According to ML-hybrid DFT (HSE06), Se on Mo's site in Mo2SeO3 [P3m1] (remark: further charges may be stable) has an E(0/+) - E$_{VBM}$ of 0.3 eV.
At the ML-hybrid DFT (HSE06) level, a H interstitial defect in Ca$_2$In$_2$O$_5$ (calcium indium oxide) [No. 12] (remark: further charges may be stable) shows an E(0/+) - E$_{VBM}$ of 3.4 eV.
At the ML-DD-RSH-CAM level, N vacancy in Sr3InN3 [P63/m] (remark: further charges may be stable) shows an E(0/+) - E$_{VBM}$ of 1.5 eV.
According to ML-hybrid DFT (HSE06), a Gd antisite on the Ta site in GdTa$_3$O$_9$ (gadolinium tantalum oxide) [No. 15] (remark: further charges may be stable) has an E(0/+) - E$_{VBM}$ of 1.0 eV.
According to ML-hybrid DFT (HSE06), a H interstitial defect in MgHg$_2$Se$_3$ (magnesium mercury selenide) [No. 44] (remark: further charges may be stable) has an E(0/+) - E$_{VBM}$ of 1.0 eV.
At the ML-r2SCAN with HSE06 band edges level, interstitial Ga in In7GaO12 [C2/c] (remark: further charges may be stable) shows an E(0/+) - E$_{VBM}$ of 2.6 eV.
According to ML-DD-RSH-CAM, Si incorporated on the vanadium sublattice in GaVO$_4$ (gallium vanadium oxide) [No. 63] (remark: further charges may be stable) has an E(0/+) - E$_{VBM}$ of 1.5 eV.
According to ML-hybrid DFT (HSE06), a S antisite on the Ba site in Al2 Ba1 S2 Se2 [No. 66] (remark: further charges may be stable) has an E(0/+) - E$_{VBM}$ of 0.6 eV.